{"formula": "orthorhombic Re2SeS3", "sg": "Imm2, No. 44", "xc": "ML-r2SCAN+rVV10", "mean κ_lat at 300 K with no phonon–isotope scattering (r2SCAN phonon BTE) [W/mK]": 24.9}
{"formula": "tetragonal MgBeSi2As4", "sg": "I-4, No. 82", "case": "absolute temperature 300 K", "xc": "ML-r2SCAN+rVV10", "phonon thermal conductivity of the isotopically pure crystal [W/mK]": 33}
{"formula": "YHO", "sg": "P21/c", "xc": "ML-r2SCAN", "mean κ_lat at 300 K with no phonon–isotope scattering (r2SCAN phonon BTE) [W/mK]": 20.7}
{"formula": "tetragonal Mg2ZnMoN4", "sg": "I-42m, No. 121", "case": "absolute temperature 300 K", "xc": "ML-r2SCAN", "phonon thermal conductivity of the isotopically pure crystal [W/mK]": 35}
{"formula": "tetragonal SrTiN2", "sg": "I-42d, No. 122", "case": "temperature: 300", "xc": "ML-r2SCAN+rVV10", "mean κ_lat at 300 K with no phonon–isotope scattering (r2SCAN phonon BTE) [W/mK]": 5.5}
{"formula": "CsTiO(NO3)3", "sg": "P21", "case": "at 300 K", "xc": "ML-r2SCAN", "phonon thermal conductivity of the isotopically pure crystal [W/mK]": 0.61}
{"formula": "K3YSb2", "sg": "Ibam", "case": "temperature: 300", "xc": "ML-r2SCAN", "mean κ_lat at 300 K with no phonon–isotope scattering (r2SCAN phonon BTE) [W/mK]": 0.75}
{"formula": "monoclinic Mn2TaO3(PO4)", "sg": "Cm, No. 8", "case": "absolute temperature 300 K", "xc": "ML-r2SCAN+U", "phonon thermal conductivity of the isotopically pure crystal [W/mK]": 2.31}
{"formula": "GdAlZn4Ni6WO15", "sg": "P-1", "case": "at 300 K", "xc": "ML-r2SCAN", "phonon thermal conductivity of the isotopically pure crystal [W/mK]": 7.3}
{"formula": "trigonal Ba7MnTa16O48", "sg": "P-31m, No. 162", "case": "absolute temperature 300 K", "xc": "ML-r2SCAN", "phonon thermal conductivity of the isotopically pure crystal [W/mK]": 2.27}
{"formula": "hexagonal WMo3Se8", "sg": "P-6m2, No. 187", "case": "absolute temperature 300 K", "xc": "ML-r2SCAN+rVV10", "phonon thermal conductivity of the isotopically pure crystal [W/mK]": 37}
{"formula": "hexagonal NiP2O6", "sg": "P63/mcm, No. 193", "case": "temperature: 300", "xc": "ML-r2SCAN", "mean κ_lat at 300 K with no phonon–isotope scattering (r2SCAN phonon BTE) [W/mK]": 10.9}
{"formula": "rhombohedral Cd2AlTaO6", "sg": "R3, No. 146", "case": "temperature: 300", "xc": "ML-r2SCAN", "mean κ_lat at 300 K with no phonon–isotope scattering (r2SCAN phonon BTE) [W/mK]": 4.6}
{"formula": "triclinic In4Hf3O12", "sg": "P-1, No. 2", "xc": "ML-r2SCAN", "mean κ_lat at 300 K with no phonon–isotope scattering (r2SCAN phonon BTE) [W/mK]": 2.97}
{"formula": "NiCo(TeO3)2", "sg": "C2", "case": "at 300 K", "xc": "ML-r2SCAN+U", "phonon thermal conductivity of the isotopically pure crystal [W/mK]": 2.53}
{"formula": "CaH4P2O8", "sg": "P-1", "xc": "ML-r2SCAN", "mean κ_lat at 300 K with no phonon–isotope scattering (r2SCAN phonon BTE) [W/mK]": 2.14}
{"formula": "orthorhombic Sr2MoWO8", "sg": "P212121, No. 19", "case": "absolute temperature 300 K", "xc": "ML-r2SCAN", "phonon thermal conductivity of the isotopically pure crystal [W/mK]": 1.21}
{"formula": "Pb2Sb2Te5", "sg": "P-3m1", "case": "temperature: 300", "xc": "ML-r2SCAN+rVV10", "mean κ_lat at 300 K with no phonon–isotope scattering (r2SCAN phonon BTE) [W/mK]": 1.05}
{"formula": "orthorhombic In3NbTe2Se2", "sg": "Cmm2, No. 35", "xc": "ML-r2SCAN+rVV10", "mean κ_lat at 300 K with no phonon–isotope scattering (r2SCAN phonon BTE) [W/mK]": 0.61}
{"formula": "CaSb4Te7", "sg": "P-3m1", "case": "at 300 K", "xc": "ML-r2SCAN+rVV10", "phonon thermal conductivity of the isotopically pure crystal [W/mK]": 1.40}
{"formula": "Sr4La6O12Se", "sg": "I-43m", "xc": "ML-r2SCAN", "mean κ_lat at 300 K with no phonon–isotope scattering (r2SCAN phonon BTE) [W/mK]": 2.37}
{"formula": "monoclinic Nd4Y2Te3S6", "sg": "P21/m, No. 11", "xc": "ML-r2SCAN+rVV10", "mean κ_lat at 300 K with no phonon–isotope scattering (r2SCAN phonon BTE) [W/mK]": 2.16}
{"formula": "monoclinic AgZnGaS3", "sg": "Cc, No. 9", "case": "absolute temperature 300 K", "xc": "ML-r2SCAN+rVV10", "phonon thermal conductivity of the isotopically pure crystal [W/mK]": 2.27}
{"formula": "monoclinic SbCrO4(OH)", "sg": "P21/c, No. 14", "case": "absolute temperature 300 K", "xc": "ML-r2SCAN", "phonon thermal conductivity of the isotopically pure crystal [W/mK]": 4.6}
{"formula": "monoclinic Sn7RuO16", "sg": "C2, No. 5", "xc": "ML-r2SCAN", "mean κ_lat at 300 K with no phonon–isotope scattering (r2SCAN phonon BTE) [W/mK]": 23.1}
{"formula": "orthorhombic Ag3NbTe4", "sg": "Fmm2, No. 42", "xc": "ML-r2SCAN+rVV10", "mean κ_lat at 300 K with no phonon–isotope scattering (r2SCAN phonon BTE) [W/mK]": 0.89}
{"formula": "tetragonal CdSmAlO4", "sg": "I4mm, No. 107", "xc": "ML-r2SCAN", "mean κ_lat at 300 K with no phonon–isotope scattering (r2SCAN phonon BTE) [W/mK]": 5.7}
{"formula": "Tl2Si2O7", "sg": "P41212", "xc": "ML-r2SCAN", "mean κ_lat at 300 K with no phonon–isotope scattering (r2SCAN phonon BTE) [W/mK]": 2.34}
{"formula": "monoclinic SrMg3Al2Si2O10F2", "sg": "C2, No. 5", "case": "temperature: 300", "xc": "ML-r2SCAN", "mean κ_lat at 300 K with no phonon–isotope scattering (r2SCAN phonon BTE) [W/mK]": 3.7}
{"formula": "triclinic ZnIn2Te2Se2", "sg": "P1, No. 1", "case": "absolute temperature 300 K", "xc": "ML-r2SCAN+rVV10", "phonon thermal conductivity of the isotopically pure crystal [W/mK]": 4.5}
{"formula": "orthorhombic SrNdCuS3", "sg": "Pnma, No. 62", "xc": "ML-r2SCAN", "mean κ_lat at 300 K with no phonon–isotope scattering (r2SCAN phonon BTE) [W/mK]": 2.03}
{"formula": "orthorhombic BaHfSe3", "sg": "Pnma, No. 62", "case": "temperature: 300", "xc": "ML-r2SCAN+rVV10", "mean κ_lat at 300 K with no phonon–isotope scattering (r2SCAN phonon BTE) [W/mK]": 1.51}